# Machine-learning estimates for real and hypothetical materials

ML-r2SCAN+U gives BaFe4O7Tm (space group P21) (remark: without LO-TO splitting) a maximum zone-center phonon frequency (no LO-TO splitting) of 681 cm^-1.
ML-r2SCAN+rVV10 with HSE06 band edges gives the tetragonal LaOF (100)/orthorhombic MoO3 (100) heterojunction a band offset VBM(LaOF) − VBM(MoO3) of 2.19 eV.
ML-r2SCAN+rVV10 gives Ag3AsCl12MoNa3 (space group R-3m) a m_e* of 2.04 m_e.
ML-r2SCAN predicts that crystalline Hf3TaN4/a-ZrO2 (remark: a learned potential made the glass) has an unrelaxed W_ad of 1.61 J/m2.
ML-r2SCAN with HSE06's shift predicts that amorphous Zn53Zr47 oxynitride with 30% N (remark: a learned potential made the glass; this method failed a lab check) has a predicted Tauc gap of 3.20 eV.
ML-r2SCAN+D3 predicts that melt-quenched amorphous Se-S-Si-Ga (35 at.% S, 11 at.% Si and 9 at.% Ga, balance Se) (remark: a learned potential made the glass) has a predicted E_g excluding tail states of 1.67 eV.
ML-r2SCAN gives amorphous Si54B30Cu16 oxide (remark: a learned potential made the glass) a static dielectric constant ε_0 of 4.36.
ML-optB86b-vdW gives I2Pb3S2 (space group C2/m) a predicted E_g of 1.35 eV.
ML-PBEsol gives PdW (space group P4/mmm) a room-temperature resistivity of 10.4 micro-ohm cm.
ML-HSE06 gives I3RhS24 (space group R3m) a predicted E_g of 2.64 eV.
ML-RPBE gives the (001) facet of CuRh2Sb3 (space group P-4m2) a *OOH adsorption energy ΔE from RPBE of 3.77 eV.
ML-r2SCAN predicts that a neutral vacant N site in MgNZr2 (space group P63/mmc) (N-rich) has a defect formation enthalpy ΔH_f of 4.39 eV.
ML-r2SCAN+rVV10 gives AgRb3S6U2 (space group C2/m) a predicted E_g of 0.45 eV.
ML-r2SCAN predicts that amorphous SiO2/HfO2 with an oxide layer of 75% Ca and 25% Ce (remark: a learned potential made the glass; this method failed a lab check; the HfO2 is largely crystalline) has a V_th shift of -0.752 V.
ML-r2SCAN with HSE06 band edges predicts that Be on Al's site in AlN (space group P42/mnm) (in the growth that favours it most) (remark: further charges may be stable) has a defect formation energy at mid-gap of 1.16 eV.
ML-r2SCAN+rVV10 gives rutile IrO2 (110)/hexagonal MoSe2 (0001) (remark: this method failed a lab check) a work of separation (WoS) of 0.49 J/m2.
ML-r2SCAN gives Ir3Ta/a-HfO2 (remark: a learned potential made the glass; this method failed a lab check) an effective workfunction Φ_eff of 4.41 eV.
ML-r2SCAN and HSE06 gives As4BiCa2InO12 (space group C2/c) an electronic contribution to the dielectric constant of 3.63.
ML-r2SCAN+rVV10 with HSE06 band edges gives the monoclinic Ba2ZnO3 (010)/cubic InP (100) heterojunction, lattice match 2 a band offset VBM(Ba2ZnO3) − VBM(InP) of -1.14 eV.
ML-r2SCAN predicts that a neutral S vacancy in AlTi3S6 (space group C2/c) (S-rich) has a defect formation enthalpy ΔH_f of 3.35 eV.
ML-r2SCAN+U on a learned potential's paths predicts that vacancy-mediated Sn self-diffusion in O9Sn3W2 (space group C2) (ion charge: 2, path: the easiest) has a migration barrier E_m of 1.23 eV.
ML-r2SCAN predicts that the a-SiO2/a-HfO2 heterostructure with a ternary oxide interlayer of 75 cation% B and 25 cation% Dy (remark: a learned potential made the glass; this method failed a lab check; the HfO2 is largely crystalline) has a V_th shift of -0.230 V.
ML-r2SCAN predicts that the a-SiO2/a-HfO2 heterostructure with a ternary oxide interlayer of 75 cation% B and 25 cation% Ge (remark: a learned potential made the glass; this method failed a lab check; the HfO2 is largely crystalline) has a V_th shift of -0.151 V.
ML-r2SCAN with HSE06 band edges gives the AuAl2/3C-SiC (110) interface (remark: this method failed a lab check) an n-type barrier height of 0.76 eV.
ML-r2SCAN+rVV10 gives amorphous Si73N27 oxynitride with 19% N (remark: a learned potential made the glass) a density of 2.79 g/cm3.
ML-r2SCAN+rVV10 predicts that CaTeS3 (space group Pna21) has an effective mass of a hole (m*_h) of 0.63 m_e.
ML-r2SCAN predicts that Ac5Au6Ba5Pb10Pd4 (space group P-6) has a formation enthalpy of -0.80 eV per atom.
ML-HSE06 + spin-orbit coupling predicts that Ge0.875Sn0.125/In0.1875Al0.8125As0.3125P0.6875 on Si0.875Ge0.125(001) (remark: this method failed a lab check) has a band offset VBM(Ge0.875Sn0.125) − VBM(In0.1875Al0.8125As0.3125P0.6875) of 1.65 eV.
ML-r2SCAN+rVV10 predicts that Si12SnGeTe20 (space group P1) has a formation enthalpy of -0.04 eV per atom.
ML-rev-vdW-DF2 predicts that As3Ga5S3 (space group Cm) has a formation enthalpy of -0.48 eV per atom.
an ML model of a dielectric-dependent hybrid + spin-orbit coupling gives the β-Al0.25In0.25Ga1.5O3/β-(In0.25Ga0.75)2O3 heterojunction on β-Ga2O3(−201) (remark: this method failed a lab check) a band offset CBM(β-In0.5Ga1.5O3) − CBM(β-Al0.25In0.25Ga1.5O3) of -0.28 eV.
ML-r2SCAN+rVV10 gives Pt (001)/Mo-terminated cubic perovskite-type SrMoO3 (001) (remark: this method failed a lab check) an interfacial cleavage energy of 2.65 J/m2.